Machine-learning estimates, not calculations

Compound  Functional  Remark  Separation work [J m⁻²]
Pm-3m ThRh3(111) on Fm-3m Al(111)  ML-predicted r2SCAN+rVV10  -  4
hexagonal Cd (0001)/tetragonal TiAl3 (112) junction  ML-predicted r2SCAN+rVV10  -  1.74
orthorhombic V3B4 (001)/rhombohedral Bi4Se3 (0001) junction  ML-predicted r2SCAN+rVV10  -  2.28
Fm-3m Cu(111) on P42/mnm MoO2(001)  ML-predicted r2SCAN+rVV10  -  1.65
P6/mmm YB2(10-11) on I4/mcm Pt3Ge(101)  ML-predicted r2SCAN+rVV10  -  3.38
tetragonal ZnSiAs2 (110)/cubic ScAuSn (110) junction  ML-predicted r2SCAN+rVV10  -  1.54
orthorhombic Ti9Se2 (010)/cubic CsPbF3 (110) junction  ML-predicted r2SCAN+rVV10  this method failed a lab check: work of separation  1.03
TaN (10-10) [P-6m2]/matlockite-type PbBrF (001) junction  ML-predicted r2SCAN+rVV10  this method failed a lab check: work of separation  0.34
antiperovskite K3OI (110)/orthorhombic Ba2ZnSb2 (010) junction  ML-predicted r2SCAN+rVV10  -  0.39
L12 NbIr3 (100)/rhombohedral Bi (0001) junction  ML-predicted r2SCAN+rVV10  -  2.76
A15 Cr3Si (100)/cubic CdTe (100) junction  ML-predicted r2SCAN+rVV10  this method failed a lab check: work of separation  2.03
orthorhombic InPO4 (011)/trigonal CaMg2As2 (0001) junction  ML-predicted r2SCAN+rVV10  -  1.36
tetragonal MoO2 (101)/L12 CuAu3 (111) junction  ML-predicted r2SCAN+rVV10  -  1.87
fcc Ni (110)/hexagonal Mg3BN3 (10-12) junction  ML-predicted r2SCAN+rVV10  this method failed a lab check: work of separation  1.8
Pm-3m KZnF3(110) on Cmc21 HfGeTe4(010)  ML-predicted r2SCAN+rVV10  -  0.29
hexagonal Ni3N (0001)/orthorhombic RuGa2 (001) junction  ML-predicted r2SCAN+rVV10  this method failed a lab check: work of separation  4.41
cubic ThN (110)/hexagonal Zr (10-11) junction  ML-predicted r2SCAN+rVV10  -  2.86
orthorhombic Nb2B3 (010)/α-Cr2O3 (01-12) junction  ML-predicted r2SCAN+rVV10  this method failed a lab check: work of separation  2.86
cubic LaMg (100)/tetragonal AuI (001) junction  ML-predicted r2SCAN+rVV10  this method failed a lab check: work of separation  2.35
P63/mmc TiSe(10-10) on Fm-3m Ag(110)  ML-predicted r2SCAN+rVV10  -  0.96
tetragonal TaO2 (110)/cubic C (110) junction  ML-predicted r2SCAN+rVV10  this method failed a lab check: work of separation  2.27
tetragonal InBi (001)/hexagonal Ti2AlC (0001) junction  ML-predicted r2SCAN+rVV10  -  2.61
orthorhombic Ir2Si (001)/Heusler Co2MnGe (100) junction  ML-predicted r2SCAN+rVV10  -  4.41
413 MAX phase AlTi4N3 (0001)/cubic LaNi2 (110) junction  ML-predicted r2SCAN+rVV10  -  3.85